Machine-learning estimates (not first-principles results).

We ran ML-r²SCAN+rVV10 with HSE06 band edges on ML WS2 in contact with Cd(10-10) (remark: this method failed a lab check) and found that its n-type SBH is 0.5 eV.
We ran ML-r2SCAN on amorphous La44B28Au15Zr13 oxide (remark: a learned potential made the glass) and found that its DC dielectric constant is 18.
We ran ML-r²SCAN+U on Mn2BeF6 (space group Pnma, no. 62) (absolute temperature 300 K) and found that its lattice thermal conductivity κ_pure of isotopically pure material is 2.7 W/m·K.
When Ga and Fe on each other's sites in ScFe4Ga (space group F-43m) (charge: 0) is calculated with ML-r2SCAN, the formation energy of a close antisite pair is 0.4 eV.